GeAs in C2/m, (40-1) surface
functional: ML-r2SCAN+D4
ionisation energy: 5.21 eV

interface of MgSe with InGaAs (In content 87.5%) (substrate: InP(001))
functional: ML-HSE06 + spin-orbit coupling
remark: this method failed a lab check
CBO (In0.875Ga0.125As relative to MgSe): -1.21 eV

Na3LiBe2H8 in P-3m1, no. 164
functional: ML-DFT (r2SCAN)
electron effective mass m*: 0.62 mₑ

FePdSbO6 in P-31c, no. 163
functional: ML-r2SCAN+U and HSE06
high-frequency dielectric constant ε∞: 6.27

Sr2MnO3 in C2/c, no. 15, (001) facet, from the bulk band edges
functional: ML-DFT (r2SCAN)
ionisation energy: 3.81 eV

a-SiO2/(Ba,Sc)Ox/a-HfO2 (Ba:Sc = 50:50 in the interlayer)
functional: ML-DFT (r2SCAN)
remark: a learned potential made the glass; this method failed a lab check; the HfO2 is largely crystalline
Vth shift: -0.869 V

Ti2Ga3/Ge(111) interface
functional: ML-r2SCAN with HSE06 band edges
remark: this method failed a lab check
φBn: 0.53 eV

Ra2CaO3 in P-3m1, no. 164
functional: ML-DFT (r2SCAN)
modulus of rigidity: 35.2 GPa

VAu2/ZnTe(001) interface
functional: ML-DFT (r2SCAN)
interfacial energy per unit area (γ_int): 0.75 J/m^2

Pt alloyed with Ba (T = 500 K)
functional: ML-DFT (r2SCAN)
free energy of grain boundary segregation: -1.99 eV

Co2Ga in Pnnm
functional: ML-DFT (r2SCAN)
modulus of rigidity: 71 GPa

Cd2BaTe2Se in P2/c, Se vacancy, in the growth that favours it most
functional: ML-r2SCAN+rVV10 with HSE06 band edges
remark: further charges may be stable
midgap formation energy: 1.27 eV